Machine-learning estimates for known or invented materials (not calculations)

Crystal & Symmetry & Case & Method & Remark & Result \\
\hline
Ba3 O9 Sb2 Sr1 & P-1 & - & ML-r2SCAN, quasi-harmonic to first order & - & average linear CTE at room temperature (r2SCAN) 10.5 ×10⁻⁶ K⁻¹ \\
Ca1 Ge1 Te1 & I4/mmm & - & ML-r²SCAN & - & ωp 4.01 eV \\
Ge1 In1 Ir1 O6 & P-31c & - & ML-r²SCAN & - & hole effective mass 2.93 m₀ \\
Fe6 Ir1 Pd1 & P-6m2 & - & ML-r²SCAN & - & formation energy per atom -0.02 eV/atom \\
Na4OI2(001) on Si2CN4(100) & - & - & ML-r2SCAN+rVV10 with HSE06 band edges & - & VBO (film − the substrate) 1.56 eV \\
Li2ZnS2 & P3m1 & - & ML-r²SCAN & - & static εr 10.9 \\
O8 Te2 Ti1 & P21 & neutral v_O, under oxygen-rich conditions & ML-r2SCAN+rVV10 & - & formation enthalpy 1.73 eV \\
Ge0.46875Si0.53125/Ge0.28125Si0.71875 heterojunction (substrate: GaAs(110)) & - & - & ML-HSE06+SOC & this method failed a lab check & CBO (second layer − the first layer) -0.12 eV \\
Au2 Nb1 S4 V1 & P-6m2 & - & ML-r²SCAN & - & G-modulus 47.6 GPa \\
Ge2 Ni1 O7 Sr2 & P-421m & 300 K & ML-r2SCAN+U & - & lattice thermal conductivity κ_pure of isotopically pure material 1.14 W/mK \\
iridium(111)–monolayer hafnium disulfide interface & - & - & ML-r2SCAN+rVV10 & - & unrelaxed interfacial cleavage energy 1.37 J/m^2 \\
Ti2V2BeN3 & P63/mmc & - & ML-r²SCAN & - & G-modulus 166 GPa \\
Ta3Sb/germanium(110) interface & - & - & ML-r²SCAN & - & areal energy density of the interface 0.88 J/m^2 \\
F13 La8 S7 Y1 & P63/mmc & - & ML-HSE & - & estimated VBM–CBM gap 3.52 eV \\
BaAcPH2 & Cmcm & - & ML-r²SCAN & - & hole effective mass 0.49 m₀ \\
ordered Rb1.5K0.5OsO4 & P-3m1 & (01-11) face & ML-r²SCAN & - & ionization energy 3.34 eV \\
a-HfO2–MgO–Sc2O3 (68.7 mol% HfO2, 28.7 mol% MgO, 2.6 mol% Sc2O3) & - & - & ML-r2SCAN+rVV10 & a learned potential made the glass & energy of formation ΔEf -3.57 eV/atom \\
Al1 Cr1 Ta1 & Amm2 & (100) face & ML-LDA & - & vacuum work function 4.51 eV \\
Co22 Cu2 Nb7 Ni2 & P1 & - & ML-r²SCAN & - & G-modulus 89 GPa \\
C2/c Rb2PaF7(001) on Immm Na2PtO2(011) & - & - & ML-r2SCAN+rVV10 with HSE06 band edges & - & VBO (film − the substrate) -4.98 eV \\
Fm-3m CaSe(100) on P21/c Ag2SiS3(001) & - & - & ML-r2SCAN+rVV10 with HSE06 band edges & - & VBO (film − the substrate) 0.35 eV \\
amorphous Al59Si26Y15 oxide & - & - & an ML model of a learned potential & - & specific mass 3.11 g cm⁻³ \\
double perovskite Sr2LaBiO6 & - & - & ML-r²SCAN & - & static εr 21.0 \\
Ca1 O8 P2 Ti1 & C2/m & - & ML-DD-RSH-CAM with spin-orbit coupling & - & estimated VBM–CBM gap 6.21 eV \\